Values estimated by a neural network for possibly hypothetical materials.

crystal	space group	case	functional	E_vac − E_F [eV]
Ni3Ru2Si	P-3m1	(10-10) facet	ML-DFT-r2SCAN	4.81
Ca7LiSi16Sr4	C2/m	(111) facet	ML-DFT-r2SCAN	3.14